Estimates for ideal, clean interfaces

When Pnma SrNbO3(100)/I4/mmm WSi2(001) is calculated with ML-r2SCAN+rVV10, the separation work is 2.63 J/m^2.